Task: estimate the ML-DFT (r2SCAN) result for crystalline Pd3W on amorphous Al2O3 (remark: a learned potential made the glass).
Answer: unrelaxed work of separation 1.64 J/m²

Task: estimate the ML-DFT (r2SCAN) result for the interface between Ni3W and a-HfO2 (remark: a learned potential made the glass).
Answer: unrelaxed work of separation 2.01 J/m²

Q: What does ML-DFT (r2SCAN) give for the interface between crystalline Ta3WN4 and a-Al2O3, with 7 O/nm² at the interface (remark: a learned potential made the glass)?
A: The unrelaxed work of separation is 3.61 J/m².

Task: estimate the ML-DFT (r2SCAN) result for crystalline Mo3Pd on amorphous HfO2 with 7 O/nm² between them (remark: a learned potential made the glass).
Answer: unrelaxed work of separation 2.46 J/m²

Q: What does ML-DFT (r2SCAN) give for the interface between NbPt and a-ZrO2 (remark: a learned potential made the glass)?
A: The unrelaxed work of separation is 3.13 J/m².

Task: estimate the ML-DFT (r2SCAN) result for the interface between W3Al and a-HfO2, with 7 O/nm² at the interface (remark: a learned potential made the glass).
Answer: unrelaxed work of separation 3.08 J/m²

Task: estimate the ML-DFT (r2SCAN) result for the interface between largely disordered Y3Pt and a-HfO2, with 4.5 O/nm² at the interface (remark: a learned potential made the glass).
Answer: unrelaxed work of separation 4.01 J/m²

Q: What does ML-DFT (r2SCAN) give for the interface between LaSn and a-HfO2, with 7 O/nm² at the interface (remark: a learned potential made the glass)?
A: The unrelaxed work of separation is 3.19 J/m².

Task: estimate the ML-DFT (r2SCAN) result for the interface between AgSc and a-Al2O3, with 2 O/nm² at the interface (remark: a learned potential made the glass).
Answer: unrelaxed work of separation 3.32 J/m²

Q: What does ML-DFT (r2SCAN) give for the interface between crystalline AgTi and a-Al2O3, with 7 O/nm² at the interface (remark: a learned potential made the glass)?
A: The unrelaxed work of separation is 2.85 J/m².

Q: What does ML-DFT (r2SCAN) give for the interface between PtRe and a-HfO2 (remark: a learned potential made the glass)?
A: The unrelaxed work of separation is 1.94 J/m².

Q: What does ML-DFT (r2SCAN) give for the interface between Co3Zn and a-ZrO2 (remark: a learned potential made the glass)?
A: The unrelaxed work of separation is 1.37 J/m².

Task: estimate the ML-DFT (r2SCAN) result for the interface between crystalline Ta3Hf and a-Al2O3 (remark: a learned potential made the glass).
Answer: unrelaxed work of separation 3.49 J/m²

Task: estimate the ML-DFT (r2SCAN) result for the interface between Ir3Si and a-Al2O3 (remark: a learned potential made the glass).
Answer: unrelaxed work of separation 1.45 J/m²

Q: What does ML-DFT (r2SCAN) give for crystalline Zn3ZrN4 on amorphous ZrO2 with 4.5 O/nm² between them (remark: a learned potential made the glass)?
A: The unrelaxed work of separation is 3.62 J/m².

Q: What does ML-DFT (r2SCAN) give for the interface between TaZr and a-ZrO2 (remark: a learned potential made the glass)?
A: The unrelaxed work of separation is 3.96 J/m².

Q: What does ML-DFT (r2SCAN) give for the interface between Ti3Ni and a-HfO2, with 2 O/nm² at the interface (remark: a learned potential made the glass)?
A: The unrelaxed work of separation is 3.94 J/m².

Task: estimate the ML-DFT (r2SCAN) result for Pt3Bi on amorphous ZrO2 (remark: a learned potential made the glass).
Answer: unrelaxed work of separation 0.55 J/m²

Task: estimate the ML-DFT (r2SCAN) result for the interface between AlSi3 and a-Al2O3 (remark: a learned potential made the glass).
Answer: unrelaxed work of separation 2.01 J/m²

Q: What does ML-DFT (r2SCAN) give for Al3Si on amorphous SiO2 (remark: a learned potential made the glass)?
A: The unrelaxed work of separation is 0.98 J/m².

Task: estimate the ML-DFT (r2SCAN) result for the interface between largely disordered V3Hf and a-HfSiO4, with 4.5 O/nm² at the interface (remark: a learned potential made the glass).
Answer: unrelaxed work of separation 2.27 J/m²

Q: What does ML-DFT (r2SCAN) give for the interface between CoV and a-Al2O3 (remark: a learned potential made the glass)?
A: The unrelaxed work of separation is 2.25 J/m².

Q: What does ML-DFT (r2SCAN) give for the interface between crystalline Zr3Ta and a-ZrO2 (remark: a learned potential made the glass)?
A: The unrelaxed work of separation is 4.32 J/m².

Task: estimate the ML-DFT (r2SCAN) result for the interface between largely disordered Mg3Ni and a-Al2O3 (remark: a learned potential made the glass).
Answer: unrelaxed work of separation 2.20 J/m²

Task: estimate the ML-DFT (r2SCAN) result for CrPt on amorphous Al2O3 (remark: a learned potential made the glass).
Answer: unrelaxed work of separation 1.95 J/m²

Q: What does ML-DFT (r2SCAN) give for the interface between Ba3Zr and a-Al2O3, with 2 O/nm² at the interface (remark: a learned potential made the glass)?
A: The unrelaxed work of separation is 2.63 J/m².

Task: estimate the ML-DFT (r2SCAN) result for La3Ru on amorphous HfO2 (remark: a learned potential made the glass).
Answer: unrelaxed work of separation 2.89 J/m²

Q: What does ML-DFT (r2SCAN) give for the interface between Ag3Cu and a-Al2O3 (remark: a learned potential made the glass)?
A: The unrelaxed work of separation is 0.64 J/m².

Task: estimate the ML-DFT (r2SCAN) result for the interface between crystalline CuTa and a-ZrO2 (remark: a learned potential made the glass).
Answer: unrelaxed work of separation 3.41 J/m²

Task: estimate the ML-DFT (r2SCAN) result for crystalline NbN on amorphous HfO2 (remark: a learned potential made the glass).
Answer: unrelaxed work of separation 2.16 J/m²

Task: estimate the ML-DFT (r2SCAN) result for the interface between PbZr and a-ZrO2, with 7 O/nm² at the interface (remark: a learned potential made the glass).
Answer: unrelaxed work of separation 3.67 J/m²

Task: estimate the ML-DFT (r2SCAN) result for HfSi on amorphous Al2O3 (remark: a learned potential made the glass).
Answer: unrelaxed work of separation 1.97 J/m²